Estimated by a model fitted to DFT

[ML-r²SCAN+rVV10] cubic ZrB12(110) grown on t-HfO2(001) (remark: this method failed a lab check: work of separation): work of separation (WoS) = 2.01 J m-2
[ML-r²SCAN+rVV10] hexagonal Cr2AlC(10-10) grown on B2 TbZn(110): work of separation (WoS) = 2.51 J m-2